Neural-network predictions for materials that may not exist (not calculations)

1. amorphous silicon-antimony-tellurium-sulfur (6 at.% Si, 51 at.% Sb, 32 at.% Te and 11 at.% S): ML-r2SCAN+rVV10 (remark: a learned potential made the glass) mean coordination 2.7
2. amorphous zirconium-carbon-hydrogen (69 at.% Zr, 27 at.% C and 4 at.% H, 2.205 g/cc): ML-r2SCAN+rVV10 (remark: a learned potential made the glass; the potential biases the coordination) mean coordination 7.9
3. amorphous arsenic-selenium-sulfur (47 at.% As, 32 at.% Se and 21 at.% S): ML-r2SCAN+rVV10 (remark: a learned potential made the glass) mean coordination 2.4
4. amorphous arsenic-antimony-selenium (23 at.% As, 12 at.% Sb and 65 at.% Se): ML-r2SCAN+rVV10 (remark: a learned potential made the glass) mean coordination 2.4
5. amorphous La40In25S35: ML-r2SCAN+rVV10 (remark: a learned potential made the glass) mean coordination 7.4
6. amorphous Si75H16C9 at 2.216 g/cm³: ML-r2SCAN+rVV10 (remark: a learned potential made the glass; the potential biases the coordination) mean coordination 4.0
7. amorphous barium-arsenic-tellurium (27 at.% Ba, 10 at.% As and 63 at.% Te): ML-r2SCAN+rVV10 (remark: a learned potential made the glass) mean coordination 3.9
8. iron-scandium-zirconium metallic glass (67 at.% Fe, 17 at.% Sc and 16 at.% Zr): ML-DFT-r2SCAN (remark: a learned potential made the glass) mean coordination 12.4
9. cobalt-tantalum-titanium metallic glass (56 at.% Co, 28 at.% Ta and 16 at.% Ti): ML-DFT-r2SCAN (remark: a learned potential made the glass) mean coordination 12.5
10. amorphous C82Fe18 at 3.100 g/cm³: ML-r2SCAN+rVV10 (remark: a learned potential made the glass; the potential biases the coordination) mean coordination 4.3
11. nickel-yttrium-tantalum metallic glass (66 at.% Ni, 30 at.% Y and 4 at.% Ta): ML-DFT-r2SCAN (remark: a learned potential made the glass) mean coordination 11.5
12. amorphous Ge49As22Te29: ML-r2SCAN+rVV10 (remark: a learned potential made the glass) mean coordination 3.2
13. amorphous tin-antimony (55 at.% Sn and 45 at.% Sb): ML-r2SCAN+rVV10 (remark: a learned potential made the glass) mean coordination 4.3
14. amorphous tungsten-molybdenum-nitrogen (55 at.% W, 39 at.% Mo and 6 at.% N): ML-DFT-r2SCAN (remark: a learned potential made the glass) mean coordination 12.5
15. amorphous indium-germanium-selenium (19 at.% In, 55 at.% Ge and 26 at.% Se): ML-r2SCAN+rVV10 (remark: a learned potential made the glass) mean coordination 3.7
16. amorphous silver-magnesium-tellurium (19 at.% Ag, 16 at.% Mg and 65 at.% Te): ML-r2SCAN+rVV10 (remark: a learned potential made the glass) mean coordination 4.1